Surrogate-model predictions (not first-principles results):

Within ML-hybrid DFT (HSE06), Br at the Se position (Br_Se) in Mo2RuSe4 (#2) (remark: further charges may be stable) is found to have a (+1/0) CTL above the VBM of 0.87 eV.

N at the Sn position (N_Sn) in Ba9O27SnZr8 (#162) was studied in ML-hybrid DFT (HSE06) (remark: further charges may be stable), where its (+1/0) CTL above the VBM equals 1.98 eV.

Within ML-DD-RSH-CAM, Cl at the S position (Cl_S) in AsS2Sb2 (#12) (remark: further charges may be stable) is found to have a (+1/0) CTL above the VBM of 0.60 eV.

Within ML-r2SCAN with HSE06 band edges, In at the N position (In_N) in N8O6P6Sr3 (#147) (remark: further charges may be stable) is found to have a (+1/0) CTL above the VBM of 2.50 eV.

An As interstitial (As_i) in AlAs2Ga (#122) was studied in ML-r2SCAN with HSE06 band edges (remark: further charges may be stable), where its (+1/0) CTL above the VBM equals 0.78 eV.

A vacant Mo site (Va_Mo) in BaCl2H12Mo2O2P12 (#2) was studied in ML-hybrid DFT (HSE06) (remark: further charges may be stable), where its (+1/0) CTL above the VBM equals 0.66 eV.

Al on Zn's site in Zn4SeS3 (R3m) was studied in ML-r2SCAN with HSE06 band edges (remark: further charges may be stable), where its (+1/0) CTL above the VBM equals 2.71 eV.

Within ML-r2SCAN with HSE06 band edges, Se on Cd's site in CdBe2Se3 (Cc) (remark: further charges may be stable) is found to have a (+1/0) CTL above the VBM of 0.70 eV.

Sn at the In position (Sn_In) in AgIn2PSe2 (#119) was studied in ML-DD-RSH-CAM (remark: further charges may be stable), where its (+1/0) CTL above the VBM equals 1.09 eV.

Within ML-r2SCAN+rVV10 with HSE06 band edges, Cr at the Cu position (Cr_Cu) in CdCsCuGeSe4 (#82) (remark: further charges may be stable) is found to have a (+1/0) CTL above the VBM of 1.03 eV.

Nb at the Zr position (Nb_Zr) in o-N4Zr3 was studied in ML-hybrid DFT (HSE06) (remark: further charges may be stable), where its (+1/0) CTL above the VBM equals 2.02 eV.

Within ML-r2SCAN with HSE06 band edges, F at the Se position (F_Se) in O72SeW5Y36 (#2) (remark: further charges may be stable) is found to have a (+1/0) CTL above the VBM of 1.09 eV.

The H interstitial (H_i) in C2CuN3 (#63) was studied in ML-r2SCAN+rVV10 with HSE06 band edges (remark: further charges may be stable), where its (+1/0) CTL above the VBM equals 1.18 eV.

Within ML-hybrid DFT (HSE06), Al at the Ge position (Al_Ge) in GeS2 (#14) (remark: further charges may be stable) is found to have a (+1/0) CTL above the VBM of 0.42 eV.

Within ML-hybrid DFT (HSE06), Sb at the Te position (Sb_Te) in In2Te3 (#109) (remark: further charges may be stable) is found to have a (+1/0) CTL above the VBM of 0.41 eV.

Within ML-r2SCAN with HSE06 band edges, Sb at the W position (Sb_W) in HgS2Se2W2 (#166) (remark: further charges may be stable) is found to have a (+1/0) CTL above the VBM of 0.29 eV.

Within ML-hybrid DFT (HSE06), I at the Te position (I_Te) in KNaTe (#62) (remark: further charges may be stable) is found to have a (+1/0) CTL above the VBM of 2.89 eV.

Within ML-r2SCAN with HSE06 band edges, a P interstitial (P_i) in P10Sn7Sr (#1) (remark: further charges may be stable) is found to have a (+1/0) CTL above the VBM of 1.01 eV.

Within ML-r2SCAN with HSE06 band edges, F on O's site in CuInO2 (R-3m) (remark: further charges may be stable) is found to have a (+1/0) CTL above the VBM of 1.59 eV.

Within ML-r2SCAN with HSE06 band edges, a Si antisite on the Sr site (Si_Sr) in As4GeSiSr2 (#82) (remark: further charges may be stable) is found to have a (+1/0) CTL above the VBM of 0.21 eV.

Within ML-r2SCAN with HSE06 band edges, a vacant O site (Va_O) in O4SrW (#88) (remark: further charges may be stable) is found to have a (+1/0) CTL above the VBM of 3.36 eV.

Within ML-r2SCAN with HSE06 band edges, an Al antisite on the Ga site (Al_Ga) in AlGaP2 (#115) (remark: further charges may be stable) is found to have a (+1/0) CTL above the VBM of 0.01 eV.

Within ML-r2SCAN with HSE06 band edges, interstitial O in SrW2TeO9 (P21) (remark: further charges may be stable) is found to have a (+1/0) CTL above the VBM of 1.38 eV.

A S interstitial (S_i) in NpPS4 (#142) was studied in ML-r2SCAN+rVV10 with HSE06 band edges (remark: further charges may be stable), where its (+1/0) CTL above the VBM equals 0.62 eV.